Estimated by a model fitted to DFT

formula, symmetry, system, theory, remark, result
"crystalline InGaZnO4, with Ga and Zn ordered in rows", -, Ba_In-Sn_In pair, surrogate HSE06, shallow levels aren't counted, +2/+1 ionization level above the VBM 0.19 eV
Y2O3, Ia-3, "Ni migration by the vacancy mechanism, bixbyite, on Y's site, paired with a vacancy of Y, charge -4", ML-r2SCAN, -, kinetic barrier to long-range diffusion 2.16 eV
bixbyite Sc2O3, -, Mn interstitial with charge +4, ML-r2SCAN, -, migration enthalpy 1.85 eV
wurtzite GaN, -, first-neighbour pair formed by a single Lu atom replacing Ga and the In_Ga substitutional defect, ML-estimated HSE06, -, binding energy associated with In_Ga(0) + Lu_Ga(0) → In_Ga–Lu_Ga(0) -0.04 eV
θ-Al2O3, C2/m, N_O-S_O complex, surrogate HSE06, shallow levels aren't counted, charge transition level (0/-1) below the conduction band minimum 3.68 eV
monoclinic ZrO2, -, Be on Zr's site next to W on Zr's site, estimated HSE06, -, pair binding energy at total charge -1 0.72 eV
zircon (ZrSiO4), -, Zr on Si's site next to interstitial Cl, surrogate HSE06, shallow levels aren't counted, +1/0 level relative to the VBM 3.23 eV
diamond cubic Si, Fd-3m, one Ag atom in place of a host Si atom directly beside one C atom in place of a host Si atom, estimated HSE06, -, binding energy associated with Ag_Si(-1) + C_Si(0) → Ag_Si–C_Si(-1) 0.91 eV
HfZrO4, Pc, "Cu on Hf's site next to Mg on Zr's site, an ordered alloy", ML-estimated HSE06, -, E_B (neutral) 1.38 eV
4H-SiC, -, Al on Si's site next to In on Si's site, surrogate HSE06, shallow levels aren't counted, thermodynamic -1/-2 level above the valence band 0.98 eV
BN, F-43m, Mg_B substitution beside a Hf_B substitution, ML-estimated HSE06, -, binding energy of the pair in charge state -1 0.45 eV
polar orthorhombic HfO2, -, nearest-neighbor pair of substitutional C on the Hf sublattice and Ag in place of one Hf atom, ML-HSE06, -, binding energy (positive if they attract) (between neutral defects) 1.54 eV
GaP, F-43m, "interstitial F diffusion, zinc-blende, charge +1", ML-estimated HSE06, -, long-range migration barrier 1.96 eV
zinc-blende ZnTe, -, Hf on Zn's site next to interstitial Cr, ML-HSE06, -, binding energy (positive if they attract) (Fermi level at mid-gap) 0.35 eV
YOF, R-3m, "vanadium migration by the interstitial mechanism, rhombohedral, charge +2", surrogate r²SCAN, -, migration barrier 2.21 eV
rutile TiO2, P42/mnm, rhenium on the titanium site paired with a C_i interstitial, estimated HSE06, shallow levels aren't counted, (+7/+6) level measured from the valence band maximum 1.79 eV